Predictions of a model fitted to DFT for known or invented materials (not first-principles results).

Within ML-DFT (r2SCAN), a dilute Ru solute in fcc Rh is found to have a solution energy relative to the elemental solute of 0.11 eV.